Q: What does ML-r2SCAN give for amorphous Y43Si33Ta24 oxide (remark: a learned potential made the glass)?
A: The formation energy is -3.3 eV per atom.

Task: estimate the ML-r2SCAN result for Ca2Sc2SiTeSe (space group P4mm, tetragonal).
Answer: ωp 2.4 eV